compound & symmetry & functional & Pugh's ratio B/G \\
\hline
Ba9Y22Mg9Pd8 & F-43m & ML-r²SCAN & 2.16 \\